{"compound": "amorphous (Al2O3)0.345(La2O3)0.336(SiO2)0.319", "method": "ML-r²SCAN", "remark": "a learned potential made the glass", "E_form [eV per atom]": -3.37}
{"compound": "amorphous (In2O3)0.408(MgO)0.592", "method": "ML-r²SCAN", "remark": "a learned potential made the glass", "E_form [eV per atom]": -2.18}